Surrogate-model predictions for possibly hypothetical materials (not calculations):

a-Hf0.8Ga0.2O1.9/MoS2 monolayer heterojunction
functional: ML-r²SCAN with hybrid band edges
remark: a learned potential made the glass; this method failed a lab check
electron barrier: 2.09 eV

CsPH2Cl8 (space group P-1)
functional: ML-hybrid DFT (HSE06)
estimated band gap: 4.01 eV

Mg3ZrTi12Al3Co15 (space group R-3m)
functional: ML-DFT (r2SCAN)
estimated band gap: 0.00 eV

Mg4Ag3Bi intermetallic (space group R-3m)
functional: ML-DFT (r2SCAN)
formation energy: -0.16 eV/atom

rhombohedral MgPSe3(0001)/tetragonal GeO2(100) interface
functional: ML-r²SCAN+rVV10
remark: this method failed a lab check
work of separation: 0.24 J/m²

amorphous Ga0.9Ho0.1O1.5 on GaN
functional: ML-r²SCAN with hybrid band edges
remark: a learned potential made the glass; this method failed a lab check; 4f levels left out
electron barrier: 0.50 eV

KTaO3/K0.5Na0.5Ta0.25Nb0.75O3 on KTaO3(001)
functional: an ML model of a dielectric-dependent hybrid + spin-orbit coupling
remark: this method failed a lab check
electron barrier from the first layer into the second: -0.48 eV

WSSe monolayer (S side down)/Zn(0001) interface
functional: ML-r²SCAN+rVV10
unrelaxed work of separation: 0.45 J/m²

glassy Nb0.45Si0.28Mg0.27O0.977N0.652
functional: ML-DFT (r2SCAN)
remark: a learned potential made the glass
formation energy: -2.04 eV/atom

strontium bismuth oxide (SrBi4O8) (space group P-1), (101) slab, from the bulk band edges
functional: ML-hybrid DFT (HSE06)
ionization energy: 5.03 eV

amorphous SiO2/HfO2 with a mixed-oxide dipole layer (75% Nb, 25% Ti)
functional: ML-DFT (r2SCAN)
remark: a learned potential made the glass; this method failed a lab check; the HfO2 is largely crystalline
threshold shift: -0.199 V

K2Ag2HfTe4 (space group C222)
functional: ML-DFT (r2SCAN)
estimated band gap: 1.73 eV

BiOBr monolayer/NbN(100) interface
functional: ML-r²SCAN+rVV10 with HSE06 band edges
remark: this method failed a lab check
electron barrier: -0.77 eV

Nb4RhC2 (space group Cmcm), neutral Nb vacancy, Nb-rich
functional: ML-DFT (r2SCAN)
formation energy: 3.39 eV

Sr3Y3In8 intermetallic (space group Immm)
functional: ML-DFT (r2SCAN)
plasma frequency: 2.52 eV

CHCl6 (space group P-1)
functional: ML-r²SCAN+rVV10
mean electron effective mass: 4.6 m_e